melt-quenched amorphous Zr<sub>55</sub>H<sub>22</sub>Si<sub>23</sub> (2.353 g/cm3) by ML-r2SCAN+rVV10 (remark: a learned potential made the glass) → ΔE<sub>form</sub> -0.45 eV/atom
amorphous In0.8Ta0.2O1.7 on Ge by ML-r2SCAN with hybrid band edges (remark: a learned potential made the glass; this method failed a lab check) → ΔE<sub>c</sub> (barrier for electrons) -0.07 eV
Ba2(SiN2)H2 (P-3m1), (01-11) surface by ML-r2SCAN meta-GGA → ionisation energy 2.94 eV
(C3PN3F8)3(C3PN3IF7) (P1), (100) surface by ML-r2SCAN+rVV10 → surface energy 0.10 J m⁻²
orthorhombic Ga<sub>2</sub>Zn<sub>4</sub>Mn<sub>9</sub>Sr<sub>2</sub>SiP<sub>4</sub> (Immm, #71) by ML-r2SCAN meta-GGA → K<sub>0</sub> 68 GPa
Ca3YO4 (I4/mmm) by ML-r2SCAN, quasi-harmonic to first order → r²SCAN orientation-averaged coefficient of linear thermal expansion at 300 K 12.1 ppm/K
orthorhombic Ir<sub>2</sub>TeS<sub>3</sub> (Pnma, #62), interchange of one Te atom and one Ir atom, charge: 0 by ML-r2SCAN+rVV10 → total energy change on exchanging the positions of two nearby atoms 3.66 eV
monoclinic TaZrYN<sub>3</sub> (P2<sub>1</sub>/m, #11) by ML-r2SCAN meta-GGA → predicted bandgap energy 0.00 eV
monoclinic Sn<sub>7</sub>Cr<sub>2</sub>O<sub>6</sub> (C2/m, #12), (30-1)-oriented surface by ML-r2SCAN meta-GGA → surface energy 0.42 J m⁻²
cubic La<sub>3</sub>PBr<sub>3</sub> (I4<sub>1</sub>32, #214) by ML-r2SCAN+rVV10 → G 21.4 GPa
Sn2AsPSe3S (C2/c) by ML-r2SCAN+rVV10 (remark: without LO-TO splitting) → highest Γ-point phonon frequency 475 cm-1
orthorhombic TiHf<sub>3</sub>O<sub>6</sub> (Cmm2, #35), (110)-oriented surface by ML-r2SCAN meta-GGA → surface energy 1.62 J m⁻²